Learned estimates of DFT results for known or invented materials (not calculations):

- a-Al0.51Zr0.32Si0.17O1.75: ML-r2SCAN with HSE06's shift (remark: a learned potential made the glass; this method failed a lab check) predicted Tauc gap 5.6 eV
- vanadyl phosphate (space group Imm2): ML-HSE06 optical permittivity ε_opt 3.8